Machine-learning estimates, not calculations

ML-r²SCAN+rVV10 gives Ti2N(210) covered by Ir(111) a W_sep of 5.25 J/m^2. ML-r²SCAN+rVV10 predicts that a Pt3Sn(111) coating on MnP-structured PtSi(011) (remark: this method has passed no lab check, and failed one on pairs that react) has a W_sep of 2.95 J/m^2. ML-r²SCAN+rVV10 predicts that 6H SiC(10-10) covered by V3B4(001) (remark: this method failed a lab check: work of separation) has a W_sep of 5.01 J/m^2. ML-r²SCAN+rVV10 predicts that Ti2AlN(0001) covered by LiTl(111) has a W_sep of 2.55 J/m^2. ML-r²SCAN+rVV10 predicts that Pm-3m MgAu(110) on Pm-3m ScF3(110) (remark: this method failed a lab check: work of separation) has a W_sep of 0.71 J/m^2. ML-r²SCAN+rVV10 gives VIr3(111) covered by LaZn(111) a W_sep of 3.46 J/m^2. ML-r²SCAN+rVV10 predicts that NaBr(110) covered by Ti2N(111) (remark: this method failed a lab check: work of separation) has a W_sep of 0.72 J/m^2. ML-r²SCAN+rVV10 predicts that P4/mmm NbRu(111) on P4/mmm FePd(101) has a W_sep of 3.93 J/m^2. ML-r²SCAN+rVV10 predicts that a Re(0001) coating on β-NaFeO2-structured LiGaO2(010) (remark: this method failed a lab check: a work of adhesion's change between two substrates) has a W_sep of 1.61 J/m^2. ML-r²SCAN+rVV10 gives HfH2(112) covered by Ti2GaN(0001) a W_sep of 2.98 J/m^2. ML-r²SCAN+rVV10 predicts that InSb(111)B covered by Pt(111) (remark: this method failed a lab check: work of separation) has a W_sep of 2.33 J/m^2. ML-r²SCAN+rVV10 predicts that a Nb(110) coating on rock salt-structured VC(001) (remark: this method has passed no lab check, and failed one on pairs that react) has a W_sep of 4.19 J/m^2. ML-r²SCAN+rVV10 predicts that LaBO3(101) covered by TiS3(001) has a W_sep of 0.38 J/m^2. ML-r²SCAN+rVV10 gives Pb(110) covered by ZrB2(11-20) a W_sep of 2.04 J/m^2. ML-r²SCAN+rVV10 gives Pm-3m TbMg(100) on P21/m NbSe3(10-1) a W_sep of 2.94 J/m^2. ML-r²SCAN+rVV10 gives SrCl2(111) covered by cubic ZnS(111)A a W_sep of 0.23 J/m^2. ML-r²SCAN+rVV10 gives Ag2BaGeS4(100) covered by ZrRu(111) (remark: this method failed a lab check: work of separation) a W_sep of 2.46 J/m^2. ML-r²SCAN+rVV10 gives P6/mmm AlB2(10-11) on Fm-3m PbSe(111) (remark: this method failed a lab check: work of separation) a W_sep of 0.38 J/m^2. ML-r²SCAN+rVV10 gives ZrSe3(001) covered by YGe(001) (remark: this method failed a lab check: work of separation) a W_sep of 1.17 J/m^2. ML-r²SCAN+rVV10 gives Pm-3m SmRh(111) on P-3c1 Mg4Ta2O9(0001) (remark: this method failed a lab check: work of separation) a W_sep of 2.04 J/m^2. ML-r²SCAN+rVV10 predicts that MoP(10-11) covered by Ti3O(0001) has a W_sep of 4.8 J/m^2. ML-r²SCAN+rVV10 gives Pm-3m NbO(100) on Cmc21 Sr2Nb2O7(010) (remark: this method failed a lab check: work of separation) a W_sep of 2.15 J/m^2. ML-r²SCAN+rVV10 gives PbS(100) covered by Ni3P(110) (remark: this method failed a lab check: work of separation) a W_sep of 1.31 J/m^2. ML-r²SCAN+rVV10 gives Sr4As2O(001) covered by HfTe2(0001) (remark: this method failed a lab check: work of separation) a W_sep of 0.58 J/m^2. ML-r²SCAN+rVV10 predicts that ZnSiAs2(110) covered by AlInP2(112) [zincblende (110)] has a W_sep of 1.89 J/m^2. ML-r²SCAN+rVV10 gives cubic SrZrO3(100) covered by CuAu(001) (remark: this method failed a lab check: work of separation) a W_sep of 1.91 J/m^2. ML-r²SCAN+rVV10 predicts that Rh(111) covered by WC(10-11) has a W_sep of 5.01 J/m^2. ML-r²SCAN+rVV10 predicts that BeSe(111)A covered by Sb2Te(0001) (remark: this method failed a lab check: work of separation) has a W_sep of 0.29 J/m^2. ML-r²SCAN+rVV10 predicts that Fd-3m PrPt2(100) on Im-3m Fe(100) has a W_sep of 3.51 J/m^2. ML-r²SCAN+rVV10 gives Zr5Si3(10-10) covered by MgAg(100) a W_sep of 2.76 J/m^2. ML-r²SCAN+rVV10 gives Li3As(10-10) covered by cubic C(111) a W_sep of 1.6 J/m^2. ML-r²SCAN+rVV10 predicts that cubic LaAlO3(100) covered by tetragonal YSi2(001) (remark: this method failed a lab check: work of separation) has a W_sep of 1.55 J/m^2.